Estimates for ideal, clean interfaces

[ML-estimated r²SCAN+rVV10] CoSi2(110)/Bi4Si3O12(110) interface (remark: this method failed a lab check: work of separation): work of interfacial separation = 1.2 J/m²
[ML-estimated r²SCAN+rVV10] Ba3P2O8(0001)/AgScO2(0001) interface: work of interfacial separation = 1.13 J/m²
[ML-estimated r²SCAN+rVV10] YbSi2(10-11)/GeSe(001) interface (remark: this method failed a lab check: work of separation): work of interfacial separation = 0.63 J/m²
[ML-estimated r²SCAN+rVV10] TiSb2(101)/Ag2MoO4(110) interface (remark: this method failed a lab check: work of separation): work of interfacial separation = 1.56 J/m²
[ML-estimated r²SCAN+rVV10] Al(001)–LaGaO3(120) interface (remark: this method failed a lab check: a work of adhesion's change between two substrates): work of separation (WoS) = 1.34 J/m²
[ML-estimated r²SCAN+rVV10] TiTe2(0001)/HfTe3(001) interface: work of interfacial separation = 0.28 J/m²
[ML-estimated r²SCAN+rVV10] Fm-3m Co(100) on Fm-3m NdS(100): work of interfacial separation = 2.01 J/m²
[ML-estimated r²SCAN+rVV10] Pt2Te3(0001)/FeNi(001) interface: work of interfacial separation = 1.47 J/m²
[ML-estimated r²SCAN+rVV10] HfGe2(010)/CaMoO4(001) interface (remark: this method failed a lab check: work of separation): work of interfacial separation = 1.73 J/m²
[ML-estimated r²SCAN+rVV10] Pt2Si(112)/SrTl(111) interface: work of interfacial separation = 2.24 J/m²
[ML-estimated r²SCAN+rVV10] TiAl(101)–Bi2O3(010) interface (remark: this method failed a lab check: a work of adhesion's change between two substrates): work of separation (WoS) = 1.7 J/m²
[ML-estimated r²SCAN+rVV10] Zn(0001)–SnO2(110) interface (remark: this method failed a lab check: a work of adhesion's change between two substrates): work of separation (WoS) = 1.25 J/m²
[ML-estimated r²SCAN+rVV10] NbIr3(111)/AlN(11-20) interface (remark: this method failed a lab check: work of separation): work of interfacial separation = 2.88 J/m²
[ML-estimated r²SCAN+rVV10] TiO2(110) [P4_2/mnm]/LiNbO2(0001) interface: work of interfacial separation = 1.12 J/m²
[ML-estimated r²SCAN+rVV10] P4/mmm Ba2Nb5O9(001) on Pbca PdSe2(001) (remark: this method failed a lab check: work of separation): work of interfacial separation = 1.32 J/m²
[ML-estimated r²SCAN+rVV10] I41/amd Sn(101) on Cmcm BaZnOS(110) (remark: this method failed a lab check: work of separation): work of interfacial separation = 1.02 J/m²